Machine-learning estimates, not calculations

corundum (Al2O3), defect pair of Be replacing Al and B replacing Al (Be_Al–B_Al) by ML-HSE (remark: shallow levels aren't counted) → (1−/3−) charge transition level below the CBM 0.42 eV
ZrHfO4 (Pc, monoclinic), defect pair of W replacing Hf and Be replacing Hf (W_Hf–Be_Hf), modeled as an ordered alloy by estimated HSE (remark: shallow levels aren't counted) → (3+/2+) charge transition level below the CBM 4.97 eV
diamond (C), defect pair of a substitutional P dopant and a substitutional Cl dopant (P_C–Cl_C) by ML-HSE (remark: shallow levels aren't counted) → (3+/2+) charge transition level below the CBM 4.16 eV
diamond cubic Si, defect pair of a substitutional Se dopant and a substitutional Sb dopant (Se_Si–Sb_Si) by ML-estimated HSE (remark: shallow levels aren't counted) → (2+/1+) charge transition level below the CBM 1.12 eV
4H-SiC (P6_3mc, hexagonal), defect pair of the K interstitial and La replacing C (K_i–La_C) by ML-predicted HSE (remark: shallow levels aren't counted) → (2+/1+) charge transition level below the CBM 2.04 eV
monoclinic ZrO2 (P2_1/c, monoclinic), defect pair of Zn replacing Zr and C replacing O (Zn_Zr–C_O) by ML-predicted HSE (remark: shallow levels aren't counted) → (4+/2+) charge transition level below the CBM 2.67 eV
ferroelectric orthorhombic HfO2, defect pair of Y replacing Hf and Br replacing O (Y_Hf–Br_O) by ML-HSE (remark: shallow levels aren't counted) → (3+/2+) charge transition level below the CBM 5.73 eV
2H-WS2 (P6_3/mmc, hexagonal), defect pair of F replacing S and F replacing S (F_S–F_S) by ML-predicted HSE (remark: shallow levels aren't counted) → (0/1−) charge transition level below the CBM 0.01 eV
tetragonal SrTiO3 (I4/mcm), Hf on Ti's site next to Zr on Sr's site by estimated HSE (remark: shallow levels aren't counted) → (2+/1+) charge transition level below the CBM 0.17 eV
β-Ga2O3 (C2/m), La on Ga's site next to S on O's site by estimated HSE (remark: shallow levels aren't counted) → (2+/0) charge transition level below the CBM 2.38 eV
fluorite CaF2, defect pair of the Cl interstitial and Na replacing Ca (Cl_i–Na_Ca) by ML-estimated HSE (remark: shallow levels aren't counted) → (1+/0) charge transition level below the CBM 8.13 eV
rutile SnO2, defect pair of W replacing Sn and Sb replacing Sn (W_Sn–Sb_Sn) by estimated HSE (remark: shallow levels aren't counted) → (3+/2+) charge transition level below the CBM 0.94 eV
rhombohedral LaAlO3 (R-3c), Sn on La's site next to interstitial C by ML-HSE (remark: shallow levels aren't counted) → (1−/2−) charge transition level below the CBM 0.98 eV
hexagonal GaN, defect pair of Ta replacing Ga and Fe replacing Ga (Ta_Ga–Fe_Ga) by ML-predicted HSE (remark: shallow levels aren't counted) → (1+/0) charge transition level below the CBM 0.46 eV
zinc-blende SiGe (F-43m), Ru on Ge's site next to interstitial H, an ordered alloy by surrogate HSE (remark: shallow levels aren't counted) → (1+/0) charge transition level below the CBM 0.37 eV
β-Si3N4 (P63/m), interstitial Cr next to interstitial H by ML-estimated HSE (remark: shallow levels aren't counted) → (1+/0) charge transition level below the CBM 3.11 eV
h-BN (P63/mmc), As on N's site next to Lu on B's site by ML-HSE (remark: shallow levels aren't counted) → (0/1−) charge transition level below the CBM 0.91 eV
anatase TiO2, defect pair of the Fe interstitial and Nb replacing Ti (Fe_i–Nb_Ti) by ML-HSE (remark: shallow levels aren't counted) → (5+/4+) charge transition level below the CBM 3.19 eV